Surrogate-model predictions

When Be on the In sublattice with substitutional Be on the In site as its nearest neighbour in bixbyite In2O3 (Ia-3) is calculated with ML-estimated HSE06 (remark: shallow levels aren't counted), the ε(+2/+1) referenced to the valence band edge is 0.74 eV.
We ran ML-predicted HSE06 on the first-neighbour pair formed by a vacancy on the Sr sublattice and W substituting for Sr in tetragonal SrTiO3 (I4/mcm) (remark: shallow levels aren't counted) and found that its (0/-1) level measured from the valence band maximum is 3.05 eV.
When Nb substituting for Mg directly beside B substituting for Mg in rock-salt MgO is calculated with estimated HSE06 (remark: shallow levels aren't counted), the ε(+4/+3) above the valence band maximum is 2.34 eV.
We ran estimated HSE06 on interstitial O beside Sr substituting for Al in wurtzite AlN (P63mc) (remark: shallow levels aren't counted) and found that its transition level for 0/-1 relative to the VBM is 1.51 eV.
When a single Ca atom replacing Sn immediately neighbouring the Sb_Sn substitutional defect in rutile SnO2 (P42/mnm) is calculated with surrogate HSE06 (remark: shallow levels aren't counted), the 0/-1 charge-state transition energy above the VBM is 0.88 eV.
When the Mg-on-B substitution and a single C atom replacing N on neighbouring sites in cubic BN is calculated with ML-HSE06 (remark: shallow levels aren't counted), the energy of the +3/+2 transition above the valence band top is 0.1 eV.
We ran ML-predicted HSE06 on the nearest-neighbour pair of Zn occupying one Ga site and the Mo_Ga substitutional defect in β-Ga2O3 (remark: shallow levels aren't counted) and found that its ε(0/-1) referenced to the valence band edge is 3.6 eV.
We ran estimated HSE06 on copper in place of one hafnium atom paired with a Ta_Hf substitution in monoclinic HfO2 (remark: shallow levels aren't counted) and found that its -1/-2 level relative to the VBM is 2.88 eV.
We ran ML-HSE06 on a nearest-neighbor pair of Sc substituting for La and Sc in place of one La atom in hexagonal La2O3 (remark: shallow levels aren't counted) and found that its (0/-1) level measured from the valence band maximum is 5.04 eV.
When Fe on Si's site next to P on Si's site in β-Si3N4 is calculated with ML-predicted HSE06 (remark: shallow levels aren't counted), the transition level above valence band (-3/-5) is 5.7 eV.
When N substituting for O paired with a Sc_Zr substitution in Hf0.5Zr0.5O2 in hafnia's polar orthorhombic form, with Hf and Zr in alternate (001) planes is calculated with ML-HSE06 (remark: shallow levels aren't counted), the (+3/+2) level measured from the valence band maximum is 1.52 eV.
When the Ga_Si-Mg_Si complex in zinc-blende SiC is calculated with ML-estimated HSE06 (remark: shallow levels aren't counted), the -1/-2 level relative to the VBM is 1.01 eV.
When Fe substituting for Si paired with a Hf atom occupying a Si site in α-quartz SiO2 is calculated with ML-HSE06 (remark: shallow levels aren't counted), the 0/-1 ionization level above the VBM is 2.52 eV.
When one Fe atom in place of a host W atom in the first coordination shell of Cl at a site normally held by S in tungstenite (WS2) (P63/mmc) is calculated with surrogate HSE06 (remark: shallow levels aren't counted), the ε(+1/-1) above the valence band maximum is 0.35 eV.
When Fe at an interstitial site and an interstitial Fe atom on neighbouring sites in diamond cubic Si (Fd-3m) is calculated with estimated HSE06 (remark: shallow levels aren't counted), the +1/0 thermodynamic level (from VBM) is 0.73 eV.
When a complex of a Be-for-Ga substitution and a vanadium interstitial in hexagonal GaN is calculated with estimated hybrid DFT (HSE06) (remark: shallow levels aren't counted), the donor level (+1/0) above E_v is 2.61 eV.